Surrogate-model predictions

TaIr3 (111)/SrGa4O7 (100) stack by ML-r2SCAN+rVV10 (remark: this method failed a lab check: work of separation) => work of separation W_sep 2.5 J m-2